| crystal | space group | case | theory | remark | result |
|---|---|---|---|---|---|
| SrVO3F | P21/c | calculated at 300 K | ML-DFT-r2SCAN | - | phonon thermal conductivity of the isotopically pure crystal 1.90 W/(m·K) |
| P-copper(I) tetrathiomolybdate | - | point defect F_S | ML-DD-RSH-CAM | further charges may be stable | trap level E_t − E_v (+1/0) 0.86 eV |
| NiInF5 | C2/c | - | ML-DFT-HSE06 | - | high-frequency dielectric constant ε_∞ 2.24 |
| Ca3CdTe4 | P-43m | - | ML-r2SCAN+rVV10 | without LO-TO splitting | highest phonon wavenumber at q = 0 (without LO–TO splitting) 201 cm⁻¹ |
| Mg3Be2Al4Ga6Sn5N20 | C2/c | - | ML-r2SCANh | without LO-TO splitting | highest phonon wavenumber at q = 0 (without LO–TO splitting) 839 cm⁻¹ |
| InAl2P3 | Cc | - | ML-DFT-r2SCAN | - | high-frequency dielectric constant ε_∞ (r2SCAN) 8.1 |
| Sb(0001) on Si-ended La2SiO5(010) (X1 oxyorthosilicate structure) | - | - | ML-r2SCAN+rVV10 with HSE06 band edges | - | Schottky barrier height for electrons 2.84 eV |
| (001) K2CuSbSe4 surface | Fddd | - | ML-DFT-r2SCAN | - | surface energy γ 0.13 J/m2 |
| Ca(001) on ReB2(10−10) (rhenium diboride structure) | - | - | ML-r2SCAN+rVV10 | this method failed a lab check | interfacial work of separation 2.75 J/m2 |
| LaPt2In2 | I4/mmm | (114) surface | ML-DFT-r2SCAN | - | surface energy γ 1.00 J/m2 |
| BaCu(SO4)2 | C2/m | - | ML-DFT-r2SCAN | - | effective mass (holes) 6.8 mₑ |
| Ca5Ir2ICl | C2/m | (110) surface | ML-RPBE | - | E_ads of CO (RPBE) -1.28 eV |
| amorphous Co78Nb17B5 | - | - | ML-DFT-r2SCAN | a learned potential made the glass | volumetric mass density 8.79 g/cm3 |
| tetragonal ZnF2(100)/hexagonal CuI(10-10) interface | - | - | ML-r2SCAN+rVV10 with HSE06 band edges | - | valence band offset E_v(ZnF2) − E_v(CuI) -4.54 eV |
| C15 ZrW2(110) contact to cubic SrTiO3(110) | - | - | ML-r2SCAN+rVV10 with HSE06 band edges | this method failed a lab check | Schottky barrier height for electrons 0.12 eV |
| Ba3SrGe4O12 | R3m | - | ML-DFT-r2SCAN | - | heat of formation -2.45 eV/atom |